Estimated by a model fitted to DFT

We ran ML-r2SCAN+rVV10 on Ni3C(01-12) [R-3c] grown on SrS(100) [Fm-3m] (remark: this method failed a lab check: work of separation) and found that its work per unit area to separate the interface into two free surfaces is 1.5 J/m2.

We ran ML-r2SCAN+rVV10 on V3Sn(110) [Pm-3n] grown on WSi2(001) [I4/mmm] and found that its work per unit area to separate the interface into two free surfaces is 5.4 J/m2.

When a CuAu(101)/O-terminated PtCoO2(01−11) stack is calculated with ML-r2SCAN+rVV10 (remark: this method has passed no lab check, and failed one on pairs that react), the reversible work per unit area to separate the interface into two free surfaces is 1.8 J/m2.

We ran ML-r2SCAN+rVV10 on Si(110) [Fd-3m] grown on Bi2S3(100) [Pnma] and found that its work per unit area to separate the interface into two free surfaces is 1.24 J/m2.

When Be(0001) [P63/mmc] grown on CaTiO3(001) [Pnma] is calculated with ML-r2SCAN+rVV10 (remark: this method failed a lab check: work of separation), the work per unit area to separate the interface into two free surfaces is 1.2 J/m2.

When MgF2(100) [P42/mnm] grown on Rb2PtCl6(100) [Fm-3m] is calculated with ML-r2SCAN+rVV10, the work per unit area to separate the interface into two free surfaces is 0.17 J/m2.

When TaSi2(0001) [P6422] grown on Er(0001) [P63/mmc] is calculated with ML-r2SCAN+rVV10, the work per unit area to separate the interface into two free surfaces is 3.47 J/m2.

We ran ML-r2SCAN+rVV10 on ZnAl2O4(100) [Fd-3m] grown on InS(100) [Pnnm] and found that its work per unit area to separate the interface into two free surfaces is 0.94 J/m2.

We ran ML-r2SCAN+rVV10 on Pt6Si5(001) [P21/m] grown on SrSn2As2(0001) [R-3m] and found that its work per unit area to separate the interface into two free surfaces is 1.55 J/m2.

We ran ML-r2SCAN+rVV10 on Co2MnSi(110) [Fm-3m] grown on CuScO2(11-20) [P63/mmc] (remark: this method failed a lab check: work of separation) and found that its work per unit area to separate the interface into two free surfaces is 1.48 J/m2.

When Cmcm Fe3Al2Si4(021) on Pm-3m ScPt(110) is calculated with ML-r2SCAN+rVV10, the work per unit area to separate the interface into two free surfaces is 2.89 J/m2.

We ran ML-r2SCAN+rVV10 on Fm-3m YN(100) on P213 RuSi(100) and found that its work per unit area to separate the interface into two free surfaces is 2.35 J/m2.

When Pt(111) [Fm-3m] grown on Lu2Sn2O7(110) [Fd-3m] is calculated with ML-r2SCAN+rVV10 (remark: this method failed a lab check: work of separation), the work per unit area to separate the interface into two free surfaces is 1.31 J/m2.

We ran ML-r2SCAN+rVV10 on Fd-3m LuIr2(110) on P4/mmm TlAlF4(001) (remark: this method failed a lab check: work of separation) and found that its work per unit area to separate the interface into two free surfaces is 0.78 J/m2.

We ran ML-r2SCAN+rVV10 on Pnma CaTiO3(010) on P2/c YTaO4(001) and found that its work per unit area to separate the interface into two free surfaces is 2.01 J/m2.

We ran ML-r2SCAN+rVV10 on Ta2N(10-10) [P-31m] grown on Ti5Te4(110) [I4/m] and found that its work per unit area to separate the interface into two free surfaces is 1.92 J/m2.

When Cu(100) [Fm-3m] grown on Cd(0001) [P63/mmc] is calculated with ML-r2SCAN+rVV10, the work per unit area to separate the interface into two free surfaces is 2.24 J/m2.

We ran ML-r2SCAN+rVV10 on TaRu(111) [P4/mmm] grown on Nb3B2(111) [P4/mbm] and found that its work per unit area to separate the interface into two free surfaces is 4.76 J/m2.

We ran ML-r2SCAN+rVV10 on ScAl3(110) [Pm-3m] grown on SrRuO3(100) [Pnma] and found that its work per unit area to separate the interface into two free surfaces is 3.49 J/m2.

We ran ML-r2SCAN+rVV10 on ZrNi3(0001) [P63/mmc] grown on GaSb(100) [F-43m] (remark: this method failed a lab check: work of separation) and found that its work per unit area to separate the interface into two free surfaces is 2.49 J/m2.

When YSb(100) [Fm-3m] grown on MgO(100) [Fm-3m] is calculated with ML-r2SCAN+rVV10 (remark: this method failed a lab check: work of separation), the work per unit area to separate the interface into two free surfaces is 0.57 J/m2.

When TiSe2(0001) [P-3m1] grown on W2C(101) [Pbcn] is calculated with ML-r2SCAN+rVV10, the work per unit area to separate the interface into two free surfaces is 2.14 J/m2.

We ran ML-r2SCAN+rVV10 on Sn2S3(001) [Pnma] grown on BN(100) [F-43m] and found that its work per unit area to separate the interface into two free surfaces is 0.96 J/m2.

We ran ML-r2SCAN+rVV10 on ZrH2(101) [I4/mmm] grown on MnIr(101) [P4/mmm] and found that its work per unit area to separate the interface into two free surfaces is 2.89 J/m2.